Estimates, from a fitted model

For each compound: ML-estimated bandgap [eV]; ML-estimated volume per atom [Å³ per atom]; ML-estimated melting point [kelvin]; ML-estimated microhardness [gigapascals]; ML-estimated polycrystalline bulk modulus [gigapascals]
Br1 Hg3 P1 Se4: 2.25 27.1 750 0.93 28.5
Ba0.7Sr0.3S2: 2.67 27.5 1400 2.09 41.7
Er0.0335Ir0.6365S2: 1.58 16.78 1500 9.2 116
Mg0.27Mn0.73SiN2: 3.74 10.87 1900 14.4 186
Li6.9Na0.1Br3O2: 6.11 14.61 1000 1.20 40.8
N2 Pb1 Sr1: 0.98 16.89 1300 5.0 93
Cd1 Lu1 Rb1 S3: 3.23 26.1 1500 1.81 33.6
W0.99Mo0.01O3 (P4/nmm, No. 129): 2.61 14.05 1700 8.6 137
Cr1 H5 O9 V2: 2.45 10.22 890 4.06 48.9
Mg1 S4 Si3: 2.10 19.86 1200 3.43 49.1
CsPb2F2.21Br2.79: 4.03 26.9 780 0.59 21.4
Mg1 Na2 S4 Sn1: 2.85 23.0 1100 1.60 30.6
La2 O5 S2 Ti2: 1.95 15.85 1900 6.0 112
Zn0.92Cd0.08O: 3.00 12.34 1900 4.56 136
In0.96Ga0.04As0.559Sb0.441: 0.18 30.4 930 3.03 55
Sb0.6Bi0.4Se2: 0.95 27.1 870 1.03 33.3
In1 Sb3 Te6: 0.32 31.6 810 0.64 37.0
Sn0.35Te0.65Pb0.65Se0.35: 0.10 31.2 1100 0.464 44.5
LiIr0.92Pt0.08F6: 1.54 12.51 570 2.45 20.6
CdAsSe3: 1.77 25.3 840 1.25 34.7
Ba1 Na2 O6 S2: 5.82 14.82 1000 2.21 39.3
RbHo0.78Er0.22Se4: 1.69 28.5 1200 1.75 34.3
Ca2 Nb1 Nd1 O6: 3.94 13.54 2400 7.2 137
Ca2 O6 Te1 Zn1: 4.27 11.79 1900 7.8 146